Machine-learning estimates, not calculations

monoclinic hafnium oxide (space group No. 14), niobium-niobium pair (Nb(Hf)–Nb(Hf)) / surrogate DFT-HSE06 / binding energy (positive if they attract) (Nb_Hf(-1) + Nb_Hf(-1) → Nb_Hf–Nb_Hf(-2)): -0.09 eV
4H-silicon carbide (space group No. 186), aluminum-fluorine pair (Al(C)–F(Si)) / surrogate DFT-HSE06 (remark: shallow levels aren't counted) / transition level above valence band (+1/0): 1.27 eV